Values estimated by a neural network for known or invented materials.

| Formula | Symmetry | Case | Theory | Result |
|---|---|---|---|---|
| orthorhombic YCaSi$_2$ | Pmc2$_1$ | - | ML-r²SCAN | reflectivity at 650 nm 38.9 % |
| orthorhombic Sr$_{14}$ThMn$_7$TeSe$_7$S$_{36}$ | Cmc2$_1$ | - | ML-r2SCAN shifted to the HSE06 gap | static refractive index n(0) 2.57 |
| tetragonal Cr$_2$MgTe$_4$ | I$\bar{4}$2m | at 300 K | ML-r2SCAN+rVV10 | phonon thermal diffusivity 4.0 mm²/s |
| monoclinic CoN$_2$Se$_2$ | C2/m | - | ML-r2SCAN+rVV10 | daylight transmission at 10 nm thickness 42.7 % |
| Sr6AgN2 | C2/m, no. 12 | - | ML-r2SCAN+rVV10 | product of resistivity and electron mean free path along the most favourable axis 35.1 ×10⁻¹⁶ Ω m² |
| Co9Ge | Cmmm | - | ML-r²SCAN | abs((N_↑ − N_↓)/(N_↑ + N_↓)) at E$_F$ 57.7 % |
| triclinic C$_{12}$H$_{14}$N$_2$O$_2$S$_2$ | P$\bar{1}$ | - | ML-r2SCAN+rVV10 shifted to the HSE06 gap | static refractive index n(0) 1.80 |
| monoclinic C$_7$H$_{12}$Ti$_4$O$_5$ | P2$_1$ | - | ML-r2SCAN+SOC | r²SCAN bandgap including SOC 1.65 eV |